Estimates from a network trained on simulations for possibly hypothetical materials (not simulated directly):

We ran ML-r2SCAN meta-GGA on Sc₃Sb₂Te in P3̄m1, #164 and found that its ħω_p is 3.38 eV.
When intermetallic CaAgZnGa₂ in I4̄m2, #119 is calculated with ML-r2SCAN meta-GGA, the ħω_p is 6.39 eV.
When intermetallic PrAgSn in P6₃mc, #186 is calculated with ML-r2SCAN meta-GGA, the ħω_p is 1.58 eV.
When HfTiRhIr in F-43m is calculated with ML-r2SCAN meta-GGA, the ħω_p is 5.40 eV.
We ran ML-r2SCAN meta-GGA on V₂W₁₀N₁₃ (vanadium tungsten nitride) in P4/mbm, #127 and found that its ħω_p is 3.21 eV.
We ran ML-r2SCAN+rVV10 on CsCeNiS₃ (cesium cerium nickel sulfide) in P2₁/m, #11 and found that its ħω_p is 0.86 eV.
When intermetallic Pt₅ZnRu₂ in Cmmm, #65 is calculated with ML-r2SCAN meta-GGA, the ħω_p is 4.27 eV.
We ran ML-r2SCAN meta-GGA on intermetallic Zr₅Sr₄Mg in P4/mmm, #123 and found that its ħω_p is 2.35 eV.
When intermetallic La₂PtAl₃ in R3̄m, #166 is calculated with ML-r2SCAN meta-GGA, the ħω_p is 4.19 eV.
When CaRhAs in P-62m is calculated with ML-r2SCAN meta-GGA, the ħω_p is 3.72 eV.
We ran ML-r2SCAN meta-GGA on Cu₂Ga₃Sb (copper gallium antimonide) in P4̄m2, #115 and found that its ħω_p is 6.56 eV.
We ran ML-r2SCAN meta-GGA on intermetallic Sc₂Mn₃Co in F4̄3m, #216 and found that its ħω_p is 2.10 eV.
We ran ML-r2SCAN meta-GGA on intermetallic AlV₄SnW₂ in P4/mmm, #123 and found that its ħω_p is 2.67 eV.
We ran ML-r2SCAN meta-GGA on intermetallic SrMg₃Ga₂ in Immm, #71 and found that its ħω_p is 3.54 eV.
When Cu₃MnCr₂S₆ (copper manganese chromium sulfide) in C2/m, #12 is calculated with ML-r2SCAN meta-GGA, the ħω_p is 0.95 eV.
We ran ML-r2SCAN meta-GGA on Zr₂GaCo₂Re₃W in P2, #3 and found that its ħω_p is 2.10 eV.
We ran ML-r2SCAN meta-GGA on BaMg₂GaFeSn₂Hg in P1, #1 and found that its ħω_p is 2.12 eV.
When Ba₃La₃InSnC₂ in Pm3̄m, #221 is calculated with ML-r2SCAN meta-GGA, the ħω_p is 1.89 eV.
We ran ML-r2SCAN meta-GGA on YbAl₁₀Fe₇As (ytterbium aluminum iron arsenide) in P4/mnc, #128 and found that its ħω_p is 1.91 eV.
We ran ML-r2SCAN meta-GGA on intermetallic LaZn₃ in Pmmn, #59 and found that its ħω_p is 3.75 eV.
We ran ML-r2SCAN meta-GGA on ZrCr2CAs in Cmcm and found that its ħω_p is 2.12 eV.
We ran ML-r2SCAN meta-GGA on BaCa2Zn3 in P4/mmm and found that its ħω_p is 4.75 eV.
When CoPdAs4 in P4/mmm is calculated with ML-r2SCAN meta-GGA, the ħω_p is 4.40 eV.
When Sc₄C₃P in P6₃/mmc, #194 is calculated with ML-r2SCAN meta-GGA, the ħω_p is 3.43 eV.